Properties predicted by machine learning (not first-principles results)

| Compound | Symmetry | System | Method | Result |
|---|---|---|---|---|
| TiSi₂ | I4/mmm, #139 | (001) slab | ML-DFT-r2SCAN | E_ads of CO (r2SCAN) -1.18 eV |
| La₂Cu₃ZnRh₄ | P4̄m2, #115 | - | ML-DFT-r2SCAN | shear modulus 30.8 GPa |
| Si₂₄.₄Ta₇.₇O₆₇.₉ glass | - | - | an ML model of a learned potential | dens. 3.36 g/cm³ |
| Sr₇Rh₂Se₆F₈ | C2/m, #12 | (010) slab, from the bulk band edges | ML-DFT-HSE06 | valence band maximum below the vacuum level 4.41 eV |